However they are worded, all statements below give machine-learned estimates of the named method's results, not calculations or measurements. Some random noise has been added.

According to estimated r2SCAN meta-GGA, the interfacial segregation energy for the ErSi/Ge(001) heterointerface hosting an interstitial platinum atom (remark: an idealized interface) equals -1.7 eV.
For an interface between Ti2In5 and Si(001) containing the Sb_Si substitutional defect (remark: an idealized interface), the interface segregation energy (lowest-energy interface site minus semiconductor bulk site) at the estimated r2SCAN meta-GGA level of theory is -0.6 eV.
We report the estimated r2SCAN meta-GGA minimum segregation energy (interface minus semiconductor interior, at the most favourable site) for the scandium interstitial at the boundary between Ge(110) and a film of RhSi (FeSi type) (remark: an idealized interface) as -2.8 eV.
When substitutional magnesium at the plane of contact between Cu and Ge(110) (remark: an idealized interface) is treated with estimated r2SCAN meta-GGA, the segregation energy (final minus initial energy as the dopant leaves the semiconductor interior for the best interface site) is -1.2 eV.
